Surrogate-model predictions (not calculations).

[ML-r²SCAN] Dion–Jacobson rubidium lanthanum tantalate: predicted E_g^dir (with SOC) = 2.9 eV
[ML-HSE] Si2Hg2AsP3Se16 (P-3): predicted E_g^dir (with SOC) = 1.7 eV
[ML-GW (G₀W₀@r2SCAN)] cubic MgBe3S4 (P-43m, no. 215): predicted E_g^dir (with SOC) = 5.1 eV
[ML-r²SCAN] monoclinic RaSnGeO5 (C2/c, no. 15): predicted E_g^dir (with SOC) = 2.8 eV
[ML-HSE] Sc4Bi8I3BrO16 (P21/c): predicted E_g^dir (with SOC) = 2.3 eV
[ML-r2SCAN+rVV10] orthorhombic Cs2NaAlAs2 (Ibam, no. 72): predicted E_g^dir (with SOC) = 1.7 eV
[ML-HSE] Sb3AsS6 (C222): predicted E_g^dir (with SOC) = 1.8 eV
[ML-r²SCAN] CaSnSi2O6 (C2/c): predicted E_g^dir (with SOC) = 3.5 eV
[ML-HSE] monoclinic SrGaAg2BiS5 (P2_1/m, no. 11): predicted E_g^dir (with SOC) = 1.4 eV
[ML-r2SCAN+rVV10] orthorhombic K2Na6Ag4SbAs3 (Cmcm, no. 63): predicted E_g^dir (with SOC) = 0.9 eV
[ML-HSE] NaCdGaI6 (P-42m): predicted E_g^dir (with SOC) = 2.8 eV
[ML-r²SCAN] monoclinic Sr3Al2TeO9 (P2_1, no. 4): predicted E_g^dir (with SOC) = 3.6 eV
[ML-HSE] BaSr3Si2Hg2S10 (Ama2): predicted E_g^dir (with SOC) = 3.0 eV
[ML-r²SCAN] tetragonal Cs3ReO4 (I-42m, no. 121): predicted E_g^dir (with SOC) = 2.3 eV
[ML-HSE] LiSr2IO6 (R3): predicted E_g^dir (with SOC) = 4.8 eV
[ML-HSE] NaNpBr5 (C2/c): predicted E_g^dir (with SOC) = 2.6 eV